Estimates, from a fitted model

Columns: ML-estimated unit-cell parameter c [angstroms]; ML-estimated bulk modulus B [gigapascals]
Sr3ZnC2O8 (#147) | 8.54 82
Na3TbSi2O7 (#176) | 9.80 78
EuCd2 (P6/mmm) | 4.767 38.0
LuCu4Al8 (I4/mmm) | 7.85 113
Pr0.92Sm0.08CrGe3 (#194) | 5.98 86
AlFeGe (#189) | 4.778 121
NaHgAs (P63/mmc) | 9.67 35.3
LiSr4Nb3O12 (#186) | 13.62 122